{"formula": "cubic ZnTe(110)/tetragonal Ag₂ZnSnS₄(001) heterostructure", "xc": "ML-r2SCAN+rVV10 with HSE06 band edges", "valence band offset (ZnTe relative to Ag₂ZnSnS₄) [eV]": -0.19}
{"formula": "MoTi₂C₃", "sg": "I4/mmm, No. 139", "xc": "ML-r²SCAN", "formation enthalpy [eV atom⁻¹]": -0.68}
{"formula": "NaCuPaTe4", "sg": "P21/m", "xc": "ML-r2SCAN+rVV10", "plasma frequency ω_p [eV]": 3.10}
{"formula": "Ga₇B₂₄AsN₃₂ (100)", "sg": "Cm, No. 8", "xc": "ML-r²SCAN", "surface energy per unit area [J/m²]": 0.48}
{"formula": "IrGa₁₁Mn₂Ba (101)", "sg": "P2₁/c, No. 14", "xc": "ML-r²SCAN", "surface energy per unit area [J/m²]": 0.89}
{"formula": "Mn₂Sc₉RbGe₄S₂₀", "sg": "Cm, No. 8", "xc": "ML-r2SCAN+rVV10", "estimated band gap E_g [eV]": 0.98}
{"formula": "ZnTi₄P₆O₂₄", "sg": "R3̄, No. 148", "xc": "ML-r2SCAN+U", "estimated band gap E_g [eV]": 3.40}
{"formula": "melt-quenched amorphous aluminum silicon lanthanum oxynitride (Si/(Al+Si+La) = 0.4, La/(Al+Si+La) = 0.09, N/(N+O) = 0.15)", "xc": "ML-HSE06", "remark": "a learned potential made the glass", "estimated electronic gap counting tail states [eV]": 4.60}
{"formula": "SnY₆Ba₅O₁₅", "sg": "P2₁, No. 4", "xc": "ML-r²SCAN", "CBM effective mass [m_e]": 1.67}
{"formula": "SrScInO4", "sg": "Imma", "xc": "ML-r²SCAN", "estimated band gap E_g [eV]": 3.00}
{"formula": "silver metaniobate", "sg": "P6₃/m, No. 176", "case": "point defect Ag_Nb", "xc": "ML-r2SCAN with HSE06 band edges", "remark": "further charges may be stable", "E(+/0) - E_VBM [eV]": 0.65}
{"formula": "Gd₂TeO₆", "sg": "P4₂/mnm, No. 136", "xc": "ML-r²SCAN", "high-frequency dielectric constant ε_∞ (r2SCAN)": 3.91}